Estimates, from a fitted model

ML-estimated average volume per atom [Å³ per atom]
BeNaBO3 [P-1] 9.94
MnRb2SeO4F3 16.78
ErNi0.4Cu0.6Sb [F-43m] 21.4
Ho2SeOF2 15.94
HfCu3Si2O9 11.75
Co4Sm2Ba2O11 12.07
Sr2EuSbO6 14.25
FeAg0.05Cu0.95O2 11.43
WAs 16.09
Tl1.9Na0.1InGaSe4 27.2
SMgPt2 16.12
LaCo3 16.00
NiMg2P3H3O9 11.32
YB7ClO18 13.58
Nb3Se5I7 31.9
AlMn4Hf9 18.72